Machine-learning estimates, not calculations

{"compound": "GaAs", "system": "yttrium-carbon pair (Y_Ga–C_i)", "method": "ML-estimated DFT-HSE06", "association energy (Y_Ga^0 + C_i^1+ → (Y_Ga-C_i)^1+, positive if bound) [eV]": 0.39}
{"compound": "monoclinic HfO2", "space_group": "P21/c", "system": "Br on O's site next to a vacancy of O", "method": "surrogate DFT-HSE06", "association energy (Br_O^1- + V_O^0 → (Br_O-V_O)^1-, positive if bound) [eV]": 1.12}
{"compound": "theta-Al2O3", "space_group": "C2/m, #12", "system": "rhenium-vacancy pair (Re_Al–V_Al)", "method": "ML-predicted DFT-HSE06", "remark": "shallow levels aren't counted", "trap level Et − Ev (2-/1-) [eV]": 3.61}
{"compound": "wurtzite ZnO", "space_group": "P63mc", "system": "As on O's site next to interstitial Cu", "method": "ML-estimated DFT-HSE06", "association energy (As_O^1- + Cu_i^1+ → (As_O-Cu_i)^0, positive if bound) [eV]": 1.02}
{"compound": "alpha-quartz SiO2", "space_group": "P3221", "system": "Sn on Si's site next to interstitial N", "method": "surrogate DFT-HSE06", "remark": "shallow levels aren't counted", "trap depth Ec − Et (1-/0) [eV]": 4.14}
{"compound": "4H-SiC", "system": "gallium-nitrogen pair (Ga_C–N_i)", "method": "ML-predicted DFT-HSE06", "remark": "shallow levels aren't counted", "trap level Et − Ev (0/1+) [eV]": 1.05}
{"compound": "InP", "system": "boron-carbon pair (B_In–C_P)", "method": "estimated DFT-HSE06", "association energy (EF at midgap, positive if bound) [eV]": -0.23}
{"compound": "GaN", "system": "arsenic-silicon pair (As_N–Si_N)", "method": "ML-DFT-HSE06", "remark": "shallow levels aren't counted", "trap level Et − Ev (2+/3+) [eV]": 0.19}
{"compound": "α-SnO", "space_group": "P4/nmm", "system": "Ga on Sn's site next to interstitial Cr", "method": "estimated DFT-HSE06", "association energy (neutral pair from neutral constituents, positive if bound) [eV]": 1.23}
{"compound": "rutile GeO2", "system": "tellurium-manganese pair (Te_O–Mn_i)", "method": "ML-estimated DFT-HSE06", "association energy (Te_O^2+ + Mn_i^3+ → (Te_O-Mn_i)^5+, positive if bound) [eV]": -0.89}
{"compound": "BAs", "space_group": "F-43m", "system": "Mn migration by the interstitial mechanism, zinc-blende, charge +2", "method": "surrogate DFT-HSE06", "migration barrier [eV]": 1.8}
{"compound": "rhombohedral LaAlO3", "system": "tungsten diffusing interstitially, +6 charge state", "method": "surrogate DFT-HSE06", "migration barrier [eV]": 3.45}
{"compound": "anatase TiO2", "system": "oxygen-vacancy-assisted migration of oxygen-site fluorine, +3 charge state", "method": "ML-estimated DFT-r2SCAN", "migration barrier [eV]": 1.26}
{"compound": "MgO", "space_group": "Fm-3m", "system": "Cd on Mg's site next to Se on O's site", "method": "ML-DFT-HSE06", "association energy (Cd_Mg^1+ + Se_O^2+ → (Cd_Mg-Se_O)^3+, positive if bound) [eV]": -0.19}
{"compound": "rutile SnO2", "system": "beryllium-nickel pair (Be_Sn–Ni_i)", "method": "ML-predicted DFT-HSE06", "association energy (Be_Sn^0 + Ni_i^2+ → (Be_Sn-Ni_i)^2+, positive if bound) [eV]": 2.37}
{"compound": "m-ZrO2", "system": "niobium-iron pair (Nb_Zr–Fe_i)", "method": "ML-estimated DFT-HSE06", "association energy (neutral pair from neutral constituents, positive if bound) [eV]": 0.28}